Machine-learning estimates, not calculations

Formula & Functional & Remark & Result \\
\hline
Ta$_{2}$B(001)/NbIr(101) junction & ML-r2SCAN+rVV10 & - & work of separation per unit area 5 J m⁻² \\
ThN(100)/Sr$_{2}$Sn(100) junction & ML-r2SCAN+rVV10 & this method failed a lab check: work of separation & work of separation per unit area 0.9 J m⁻² \\
Ir$_{3}$Si$_{4}$(100)/RbTbS$_{2}$(10$\bar{1}$4) junction & ML-r2SCAN+rVV10 & this method failed a lab check: work of separation & work of separation per unit area 1.1 J m⁻² \\
R-3m RbLuSe2(10-14) on P-3m1 MgBr2(0001) & ML-r2SCAN+rVV10 & - & work of separation per unit area 0.2 J m⁻² \\
Ta$_{2}$N(11$\bar{2}$$\bar{1}$)/SrPd$_{5}$(10$\bar{1}$0) junction & ML-r2SCAN+rVV10 & - & work of separation per unit area 4.4 J m⁻² \\
Pnma Ni2Si(100) on Fdd2 Sr3As4(010) & ML-r2SCAN+rVV10 & this method failed a lab check: work of separation & work of separation per unit area 1.7 J m⁻² \\
NbPd$_{3}$(112)/α-W(110) junction & ML-r2SCAN+rVV10 & - & work of separation per unit area 4.7 J m⁻² \\
Cu$_{6}$Sn$_{5}$(001)/TiN(100) junction & ML-r2SCAN+rVV10 & - & work of separation per unit area 1.2 J m⁻² \\
BiScO$_{3}$(010)/LaInO$_{3}$(100) junction & ML-r2SCAN+rVV10 & - & work of separation per unit area 2.1 J m⁻² \\
Y(0001)/rutile-structured OsO$_{2}$(101) stack & ML-r2SCAN+rVV10 & this method has passed no lab check, and failed one on pairs that react & interface separation energy 4.7 J m⁻² \\
NbAs(001)/ThOTe(001) junction & ML-r2SCAN+rVV10 & this method failed a lab check: work of separation & work of separation per unit area 1.7 J m⁻² \\
TiSi$_{2}$(010) (Cmcm)/CaZn$_{2}$As$_{2}$(0001) junction & ML-r2SCAN+rVV10 & this method failed a lab check: work of separation & work of separation per unit area 2.1 J m⁻² \\
P41212 Ti5Si4(101) on Im-3m Nb(100) & ML-r2SCAN+rVV10 & - & work of separation per unit area 4.5 J m⁻² \\
Cr(110) on MgTiO3(10−14) (ilmenite structure) & ML-r2SCAN+rVV10 & this method failed a lab check: a work of adhesion's change between two substrates & interface separation energy 1.8 J m⁻² \\
cubic TaN(100)/YB$_{4}$(001) junction & ML-r2SCAN+rVV10 & - & work of separation per unit area 3 J m⁻² \\
I4/mcm Mo2B(001) on Cmc21 SrBi2Ta2O9(100) & ML-r2SCAN+rVV10 & this method failed a lab check: work of separation & work of separation per unit area 3.8 J m⁻² \\